Machine-learning estimates for possibly hypothetical materials (not simulated directly):

K<sub>2</sub>BaFe<sub>6</sub>O<sub>11</sub> (P1, no. 1) by ML-r²SCAN+U, with HSE06's ε∞ → static dielectric constant 12
C10H12N6O4S2 (P-1) by ML-DFT-HSE06 → static dielectric constant 4.3
Ba<sub>3</sub>SrTiWO<sub>9</sub> (P3m1, no. 156) by ML-DFT-HSE06 → static dielectric constant 35
SrZr3CS5 (Pnma) by ML-r²SCAN and r²SCAN+rVV10 → static dielectric constant 24